Crystal; Symmetry; System; Functional; Remark; Result
ZrRhZn₆; P4/mmm; -; ML-r²SCAN; -; intraband plasma frequency 4.48 eV
CdSO3; Pnma; -; ML-r²SCAN; -; conduction-band effective mass 0.92 m_e
CaCoOTe; P6₃mc; at 300 kelvin; ML-r²SCAN; -; isotopically pure κ_ph 4.8 W/(m K)
glassy S₄₉Ge₂₄Te₁₇In₁₀; -; -; ML-r²SCAN+rVV10; a learned potential made the glass; mass density (ρ) 3.93 g/cm^3
In0.8125Al0.1875P/Al0.3125Ga0.6875As on GaAs(001); -; -; ML-HSE06 + spin-orbit coupling; this method failed a lab check; conduction band offset ΔE_c (positive if lower in In₀.₈₁₂₅Al₀.₁₈₇₅P) 0.14 eV
HfTiSb; P4/nmm; -; ML-vdW-DF-cx; -; predicted bandgap 0.00 eV
Mg₆Ti₉N₁₆; P4̄2m; -; ML-HSE; -; predicted bandgap 0.72 eV
Er₂CI₂; P3̄m1; (0001) surface; ML-r²SCAN; 4f levels left out; ionization potential (IP) 5.15 eV
Bi₂AlSe₂BrCl₄; P1̄; (101) surface, from the bulk band edges; ML-r²SCAN+rVV10; -; ionization potential (IP) 6.69 eV
Mg3HgO4; Pm-3m; -; ML-r²SCAN; -; predicted bandgap 0.07 eV
MoF₃·2H₂O; P2₁/c; -; ML-r²SCAN+U+rVV10; -; conduction-band effective mass 1.77 m_e
Mg₅Zn₃O₈; P4/mmm; -; ML-r²SCAN, quasi-harmonic to first order; -; mean linear thermal expansion coefficient at room temperature from r2SCAN 11.4 ppm/K
Ga₂AsSb(001) contacted by Pt₂Ge; -; -; ML-r²SCAN; -; energy per unit interface area 0.13 J/m²
Sc₅Si₃(101̄0) on TiO(201̄); -; -; ML-r²SCAN+rVV10; this method failed a lab check; interfacial work of separation 2.47 J/m²
C₁₀H₁₀Cl₄; P2₁3; -; ML-r²SCAN+rVV10; -; conduction-band effective mass 6.1 m_e
Ba₂SeO₅; I4mm; -; ML-r²SCAN; -; static k value 10.7